MnNb₃Si in C2, monoclinic by ML-r2SCAN meta-GGA -> bulk modulus B 175 GPa
Au3TiS4 in I-42m by ML-r2SCAN meta-GGA -> bulk modulus B 64 GPa
Zr₂Li₄Si₃O₁₂ in R3̄c, rhombohedral by ML-r2SCAN meta-GGA -> bulk modulus B 112 GPa
ordered YSc₃SbTe₀.₅Se₁.₅As in Amm2, orthorhombic by ML-r2SCAN+rVV10 -> bulk modulus B 81 GPa
Ni₂Sr₂Ge₂N in C2/m, monoclinic by ML-r2SCAN meta-GGA -> bulk modulus B 65 GPa
Rh₅Mg₄Mn in P4/mmm, tetragonal by ML-r2SCAN meta-GGA -> bulk modulus B 138 GPa
Zn₅₆Mg₇CaO₆₄ in Cm, monoclinic by ML-r2SCAN meta-GGA -> bulk modulus B 144 GPa
InAu₂Y₅ in P31m, trigonal by ML-r2SCAN meta-GGA -> bulk modulus B 63 GPa
CoFe₁₆Cr₇Al₈ in Pmm2, orthorhombic by ML-DFT (PBEsol) -> bulk modulus B 230 GPa
CuOsP₂O₈ in P2₁/m, monoclinic by ML-r2SCAN+U -> bulk modulus B 56 GPa
MoP₂ in P31m, trigonal by ML-r2SCAN+rVV10 -> bulk modulus B 172 GPa
Mg₃PI₃ in Pm, monoclinic by ML-r2SCAN meta-GGA -> bulk modulus B 19.5 GPa
PtRuNb₆ in Pm3̄, cubic by ML-r2SCAN meta-GGA -> bulk modulus B 221 GPa
IrMg5Pd2 in Immm by ML-r2SCAN meta-GGA -> bulk modulus B 84 GPa
Co₃InN₆ in P6₃22, hexagonal by ML-r2SCAN meta-GGA -> bulk modulus B 174 GPa
Cu₆Co₅Sc₄Sr₅ in I4₁/amd, tetragonal by ML-r2SCAN meta-GGA -> bulk modulus B 48.5 GPa
Ga₂SrO₄ in Pnma, orthorhombic by ML-DFT (PBEsol) -> bulk modulus B 172 GPa
Sc6CuSb2 in P-62m by ML-r2SCAN meta-GGA -> bulk modulus B 77 GPa
NbHfLaO₅ in Pbca, orthorhombic by ML-r2SCAN meta-GGA -> bulk modulus B 167 GPa
Ti₂InBa₂Sb₄ in C2/m, monoclinic by ML-r2SCAN+rVV10 -> bulk modulus B 44.0 GPa
Na4TiTeSe3 in P21 by ML-r2SCAN+rVV10 -> bulk modulus B 22.3 GPa
InPdTm in P6̄2m, hexagonal by ML-r2SCAN meta-GGA -> bulk modulus B 101 GPa
Sc₄ThCeNa₂N₄O₄ in P4/nmm, tetragonal by ML-r2SCAN+rVV10 -> bulk modulus B 142 GPa
C₈H₁₆N₄O₂ in P2₁/c, monoclinic by ML-r2SCAN+rVV10 -> bulk modulus B 14.9 GPa